Formula & Symmetry & Functional & Predicted energy band gap [eV] \\
\hline
Sr3AgSn3 & P-31c, no. 163 & ML-DFT-r2SCAN & 0.00 \\
LaCrNbO7 & R3m & ML-r2SCAN+rVV10 & 2.47 \\
Mg6PtAu2 & F-43m, no. 216 & ML-DFT-r2SCAN & 0.00 \\
La4Y2Mg36Pt7Rh14 & R-3m, no. 166 & ML-DFT-r2SCAN & 0.00 \\
Zr7MoN8 & R3m, no. 160 & ML-r2SCAN+rVV10 & 0.00 \\
Ca3Pt8S & R3m & ML-DFT-r2SCAN & 0.00 \\
La6Sc2Nb15In6Co3 & R-3, no. 148 & ML-DFT-r2SCAN & 0.00 \\
NaAgAl2O4 & C2/c, no. 15 & ML-r2SCANh & 3.30 \\